Calculated results with some random noise added

crystal & symmetry & case & method & remark & result \\
\hline
w-AlN & - & Mg at an Al site beside substitutional Mg on the Al sublattice & approximate HSE06 & - & transition level above valence band (+1/0) 0.08 eV \\
Si-I & - & As on Si's site next to interstitial C & approximate HSE06 & - & energy of the 0/-1 transition above the valence band top 0.76 eV \\
monoclinic HfO2 & - & nearest-neighbour configuration of Sn at a site normally held by Hf and the W-on-Hf substitution & approximate HSE06 & - & +1/0 charge-state transition energy above the VBM 3.48 eV \\
α-Al2O3 & - & nearest-neighbour pair of the F-on-O substitution and one H atom in an interstitial position & approximate HSE06 & - & ε(+2/0) − E_V 4.87 eV \\
HfZrO4 & Pc & V_O defect adjacent to C at a site normally held by O, an ordered alloy & approximate HSE06 & - & +3/+2 thermodynamic level below the CBM 2.97 eV \\
SiGe, ordered as zinc blende (the real alloy is random) & - & complex of B at a Ge site and a missing Ge atom & approximate HSE06 & B_Ge–v_Ge(0) can rearrange into a lower defect; v_Ge(0) can rearrange into a lower defect & neutral binding energy 1.01 eV \\
monoclinic ZrO2 & - & S_int carrying total charge -2 & approximate r2SCAN & r2SCAN's barrier changed by +0.90 eV from the smaller supercell to the larger, so it may not be converged in the cell's size; The r2SCAN search in 240 sites also met a path whose top is at only about 1.1 eV & kinetic barrier to long-range diffusion (within the (1 0 0) plane) 2.12 eV \\
wurtzite GaN & P63mc & B_Ga-Cd_Ga pair & approximate HSE06 & - & binding energy in the neutral charge state 0.34 eV \\